Surrogate-model predictions

Within ML-HSE06 hybrid DFT, the Si–P complex (Si_{Ga}–P_{Ga}) in gallium antimonide is found to have a binding energy E_b (positive = bound) for (P_{Ga}–Si_{Ga})^{3+} formed from P_{Ga}^{2+} + Si_{Ga}^{+} of -0.42 eV.

The K–Y complex (K_{i}–Y_{Cu}) in cuprite cuprous oxide was studied in ML-HSE06 hybrid DFT, where its binding energy E_b (positive = bound) for (Y_{Cu}–K_{i})^{+} formed from Y_{Cu}^{0} + K_{i}^{+} equals 0.15 eV.